Source of all values: a machine-learned model estimating the named method's output, not calculations or measurements. Some random noise has been added.

Turning to the Hf_i defect at the plane of contact between TaGe₂ (CrSi2 type) and Si(001) (remark: an idealized interface), the ML-r²SCAN best-site segregation energy (interface minus semiconductor interior) amounts to about -3.3 eV.
For a system consisting of beryllium on a host lattice site at the boundary between Si(111) and a film of Bi (arsenic type) (remark: an idealized interface), the ML-r²SCAN bulk-to-interface transfer energy (dopant energy at the best interface site minus that in the semiconductor) is about -0.8 eV.
We report the ML-r²SCAN relaxed interfacial work of separation for the Zr(0001)-on-Hf-terminated HfB₂(0001) (aluminium diboride type) interface carrying an amount of hydrogen equivalent to 1.14 ML (remark: not checked against measurements) as 2.5 J/m2.
The neutral-pair binding energy (positive when the pair is more stable than its separate neutral parts) for the nearest-neighbour pair of aluminum at a site normally held by W and a single tellurium atom replacing S in single-layer WS₂, according to ML-HSE, is 0.8 eV.
Modelling the Ag(111)/W-terminated WC(0001) (tungsten carbide type) junction incorporating carbon at a dose of 1.2e15 cm^-2 (remark: this method has passed no lab check, and failed one on pairs that react) with ML-r2SCAN+rVV10, one finds that the interfacial work of separation (both surfaces relaxed, impurity retained by the one that binds it more strongly) is 1.9 J/m2.
Applied to the Re-Fe pair (Re_{Mg}–Fe_{i}) in cubic Mg1 O1 (Fm-3m, No. 225), ML-HSE gives the complex binding energy (neutral defects, energy cost of separating the pair) as about 2.6 eV.
The ML-r²SCAN prediction for the interfacial work of separation of Mo(110) deposited over hydrogen at a dose of 9.9e14 cm^-2 on TaN-terminated Ta₂N(101̄1) (ε-Fe2N type) (remark: not checked against measurements) is about 2.1 J/m2.
Note on one lithium atom in an interstitial position where Pt₂Ge meets Si(001) (remark: an idealized interface): bulk-to-interface segregation energy with ML-r²SCAN is -1.3 eV.
We report the ML-r²SCAN dopant segregation energy (best interface site relative to the semiconductor interior, negative if the interface is preferred) for aluminum at an interstitial site at the boundary between Ge(110) and a film of W (bcc) (remark: an idealized interface) as about -3.3 eV.
The ML-r2SCAN+rVV10 functional places the impurity-modified work of separation for an interface holding oxygen at an areal density of 11.3 nm^-2 between Pd(001) and NbN(001) (rock salt type) (remark: this method has passed no lab check, and failed one on pairs that react) at about 1.4 J/m2.
In the case of interstitial chromium sitting between the Na film and the Si(001) surface (remark: an idealized interface), the interfacial segregation energy from ML-r²SCAN is -0.9 eV.
Density functional theory with ML-r²SCAN puts the best-site segregation energy for arsenic substituting for Si at the interface of Si(111) with an overlayer of HfH₂ (remark: an idealized interface) at -0.6 eV.
When the Fe_i–Ag_i complex in diamond cubic Si is treated with ML-HSE, the complex binding energy for neutral defects (energy released on pairing) is 0.9 eV.
This section concerns Bi on Cd's site next to Sb on Te's site in zinc-blende CdTe (F-43m), whose binding energy E_b (> 0 is attractive) for neutral defects in ML-HSE is about 1.7 eV.
When Ti in an interstitial position neighboring Au in an interstitial position in Si-I is treated with ML-HSE, the complex binding energy (neutral defects, isolated defects minus complex) is about 1.10 eV.
We consider one bismuth atom in place of a host Si atom at the boundary between SiGe(110) and a film of PdSi (remark: an idealized interface), for which the ML-r²SCAN dopant segregation energy (best interface site relative to the semiconductor interior, negative if the interface is preferred) is -1.2 eV.
The short answer is that the ML-HSE pairing energy for neutral pair from neutral constituents (isolated defects minus complex) for Br on As's site next to interstitial F in CuAu-I ordered InGaAs2 (P-4m2, an ordered alloy) is 1.7 eV.
